| Formula | Symmetry | Method | Ordinary index n_o at 589 nm (E ⊥ c) |
|---|---|---|---|
| MnLa2FeO6 | R-3, #148 | ML-r2SCAN+U shifted to the HSE06 gap | 2.71 |
| Sr3Al14Bi6As2O44 | I4/m | ML-r2SCAN shifted to the HSE06 gap | 2.00 |
| Na2WF6 | I4/mmm, #139 | ML-r2SCAN+U shifted to the HSE06 gap | 1.53 |
| Rb2CaH4 | I4/mmm, #139 | ML-r2SCAN shifted to the HSE06 gap | 1.69 |
| KLaTi2O6 | R3, #146 | ML-r2SCAN shifted to the HSE06 gap | 2.29 |
| CaBe2As2 | P-3m1, #164 | ML-r2SCAN shifted to the HSE06 gap | 3.37 |
| Tl10Fe2Sb4S13 | I-42m, #121 | ML-r2SCAN shifted to the HSE06 gap | 3.51 |
| NaMgCe2(CO3)4F | P63/mmc | ML-r2SCAN+U shifted to the HSE06 gap | 1.70 |
| LiGdCu2F8 | I422, #97 | ML-r2SCAN shifted to the HSE06 gap | 1.52 |
| TlFeAlH6 | P312, #149 | ML-r2SCAN shifted to the HSE06 gap | 2.40 |
| Gd2Sc3BiH2S8 | R-3 | ML-r2SCAN+rVV10 shifted to the HSE06 gap | 2.95 |
| TlCuMnS2 | I-4m2, #119 | ML-r2SCAN shifted to the HSE06 gap | 3.19 |